# Predictions of a model fitted to DFT for known or invented materials (not simulated directly)

Task: estimate the ML-r²SCAN result for tetragonal Zr₃Ir₈Sn₅ in P4/mmm, tetragonal.
Answer: estimated band-gap energy 0.0 eV

Task: estimate the ML-r²SCAN result for triclinic FrNp₂O₆ in P1̄, triclinic.
Answer: estimated band-gap energy 0.8 eV